According to ML-r²SCAN+rVV10 with HSE06 band edges, cubic SiC2N4(100) grown on cubic GeTe(100), lattice match 2 has a valence offset (film less substrate) of -2.76 eV. At the ML-r²SCAN+rVV10 with HSE06 band edges level, mullite-type Bi2Al4O9(010) grown on hexagonal Al5C3N(0001) shows a valence offset (film less substrate) of -2.18 eV. At the ML-r²SCAN+rVV10 with HSE06 band edges level, P-3m1 MgBr2(0001) on Cm InGa3N4(010) [wurtzite (11-20)] shows a valence offset (film less substrate) of -2.19 eV. According to ML-r²SCAN+rVV10 with HSE06 band edges, P3221 SiO2(01-11) on Ia-3 Mg3P2(110) has a valence offset (film less substrate) of -3.73 eV. According to ML-r²SCAN+rVV10 with HSE06 band edges, Fm-3m LiF(100) on R-3m SrCN2(01-12) has a valence offset (film less substrate) of -4.40 eV. At the ML-r²SCAN+rVV10 with HSE06 band edges level, cubic Li3Sb(110) grown on cubic SiC2N4(110) shows a valence offset (film less substrate) of 3.10 eV. At the ML-r²SCAN+rVV10 with HSE06 band edges level, orthorhombic CaTiO3(010) grown on β-BaCu4S3(011) shows a valence offset (film less substrate) of -2.88 eV. According to ML-r²SCAN+rVV10 with HSE06 band edges, cubic Rb2O(111) grown on orthorhombic La3TaO7(001) has a valence offset (film less substrate) of 1.52 eV. According to ML-r²SCAN+rVV10 with HSE06 band edges, cubic CaO(100) grown on cubic Ge(100) has a valence offset (film less substrate) of -3.22 eV. At the ML-r²SCAN+rVV10 with HSE06 band edges level, Ia-3 Mg3P2(110) on F-43m ScPtSb(110) shows a valence offset (film less substrate) of -1.95 eV. At the ML-r²SCAN+rVV10 with HSE06 band edges level, cubic Ho2O3(110) grown on hexagonal WSe2(0001) (remark: 4f levels left out) shows a valence offset (film less substrate) of -1.06 eV. At the ML-r²SCAN+rVV10 with HSE06 band edges level, monoclinic Y2SiO5(10-1) grown on α-BaCu2S2(100) shows a valence offset (film less substrate) of -3.16 eV. According to ML-r²SCAN+rVV10 with HSE06 band edges, cubic LaN(100) grown on monoclinic HfZrO4(001) [ferroelectric hafnia (100)] has a valence offset (film less substrate) of 2.71 eV. According to ML-r²SCAN+rVV10 with HSE06 band edges, orthorhombic YAlO3(110) grown on orthorhombic CsCuO(100) has a valence offset (film less substrate) of -2.66 eV. According to ML-r²SCAN+rVV10 with HSE06 band edges, MoSi2-type OsAl2(001) grown on hexagonal WS2(0001) has a valence offset (film less substrate) of 0.48 eV. At the ML-r²SCAN+rVV10 with HSE06 band edges level, cubic LaAlO3(110) grown on tetragonal Zr3GeO8(101) shows a valence offset (film less substrate) of 0.39 eV. According to ML-r²SCAN+rVV10 with HSE06 band edges, tetragonal Si3Ge(210) [diamond structure (310)] grown on monoclinic SrAl4O7(001) has a valence offset (film less substrate) of 3.70 eV. At the ML-r²SCAN+rVV10 with HSE06 band edges level, Pm-3m BaZrO3(110) on I-42d ZnSnAs2(110) shows a valence offset (film less substrate) of -3.34 eV. At the ML-r²SCAN+rVV10 with HSE06 band edges level, cubic CsH(100) grown on tetragonal CuInS2(101) shows a valence offset (film less substrate) of 0.41 eV. According to ML-r²SCAN+rVV10 with HSE06 band edges, zinc-blende AlSb(100) grown on cubic GaN(100) has a valence offset (film less substrate) of 1.88 eV. At the ML-r²SCAN+rVV10 with HSE06 band edges level, cubic BAs(110) grown on tetragonal InGaAs2(100) [zincblende (110)], lattice match 2 shows a valence offset (film less substrate) of 0.18 eV. According to ML-r²SCAN+rVV10 with HSE06 band edges, rhombohedral Al4C3(0001) grown on rhombohedral Al2O3(01-12) has a valence offset (film less substrate) of 3.34 eV. According to ML-r²SCAN+rVV10 with HSE06 band edges, P4mm BaTiO3(100) on P4/nmm SnO(001) has a valence offset (film less substrate) of -2.19 eV. According to ML-r²SCAN+rVV10 with HSE06 band edges, P4/nmm AgLaOS(001) on P21/c Ag2SiS3(001) has a valence offset (film less substrate) of 0.74 eV. According to ML-r²SCAN+rVV10 with HSE06 band edges, cubic SrZrO3(100) grown on cubic InAs(100) has a valence offset (film less substrate) of -2.32 eV. At the ML-r²SCAN+rVV10 with HSE06 band edges level, trigonal BaMg2Bi2(0001) grown on tetragonal Sr4As2O(001) shows a valence offset (film less substrate) of 1.10 eV. According to ML-r²SCAN+rVV10 with HSE06 band edges, phase III KNO3(11-20) grown on cubic Ge(110), lattice match 2 has a valence offset (film less substrate) of -4.43 eV. According to ML-r²SCAN+rVV10 with HSE06 band edges, Pnma LaYO3(110) on P63/mmc WS2(0001) has a valence offset (film less substrate) of -0.32 eV. At the ML-r²SCAN+rVV10 with HSE06 band edges level, I-42d CuAlS2(101) on R3m MoS2(0001) shows a valence offset (film less substrate) of -0.23 eV. According to ML-r²SCAN+rVV10 with HSE06 band edges, cubic SrSe(100) grown on orthorhombic PtO2(010) has a valence offset (film less substrate) of 0.55 eV. According to ML-r²SCAN+rVV10 with HSE06 band edges, Pbcm PbO(100) on I-42d ZnSnSb2(101) has a valence offset (film less substrate) of -1.29 eV. At the ML-r²SCAN+rVV10 with HSE06 band edges level, cubic NaCl(100) grown on cubic RbCaF3(100) shows a valence offset (film less substrate) of 2.02 eV.